Estimates, from a fitted model

For each compound: ML-estimated energy gap [eV]; ML-estimated total thermal conductivity [W m⁻¹ K⁻¹]
InRb4SbF12 6.4, 1.2
CdTi2As2O10 3.1, 2.5
CrPSe4 (space group C2/m) 1.0, 3.3
SrCl1.5I0.5 6.3, 1.0
Cd2SmO5 3.0, 2.4
AlLiSi14 1.0, 17
Eu3W0.94Mo0.06O6Cl3 2.6, 2.4
CuIn3Cs2Se6 1.7, 0.61
Cd0.15Hg0.85Te 0.14, 0.9
Zn0.1Hg0.9Te 0.15, 0.9
La2YScO6 5.5, 2.6
Sc0.1Bi0.9In2GaS6 1.9, 0.78
La3Ag0.82Sn0.97Au0.03S7 2.4, 0.9
Sb0.19Bi0.81SeI 1.3, 0.58
La3MoCl3O6 3.4, 1.6
Ba2SrO2 0.9, 1.5
tetragonal Zn0.15Mn0.85Ga2Se4 (space group I-4) 2.6, 2.6
Y0.73Eu0.27Co3Se4 0.52, 1.7
rhombohedral KY0.9Sb0.1S2 (space group R-3m) 3.3, 2.5
V1.81Yb0.19O5 2.0, 2.6
Na2CoGe0.6Si0.4O4 3.2, 2.2
Mo2BaNa2O8 4.2, 1.9
InTlP2S6 2.5, 0.9
Ge0.5Ti0.5O2 3.5, 5.0
CsLa1.6Sc0.4CuSe4 1.6, 0.8
Ba2.4Sr0.6FeS4Cl 1.6, 0.9
FeSbSe 0.26, 5.9
Sc4Sr2H2O9 5.2, 2.9
tetragonal WCs3ClO4 (space group P4/nmm) 4.9, 0.79
Mg0.85Cu0.15Ti2O5 2.3, 4.3
BaGe4PdS11 2.2, 1.4
Si0.97Sn0.03 1.0, 40